Approximate values from a learned model for possibly hypothetical materials (not simulated directly)

With ML-DFT-r2SCAN, we obtain for Se in the Ru matrix (T = 400 K) a free energy of segregation to grain boundaries of -1.28 eV. With ML-DFT-r2SCAN, we obtain for Sb in the Cu matrix (T = 750 K) a free energy of segregation to grain boundaries of -0.71 eV. Calculations on Ru dissolved in Co (hcp) at 900 K with ML-DFT-r2SCAN yield a free energy of segregation to grain boundaries of -0.20 eV. Calculations on V in W at 400 K with ML-DFT-r2SCAN yield a free energy of segregation to grain boundaries of -0.23 eV.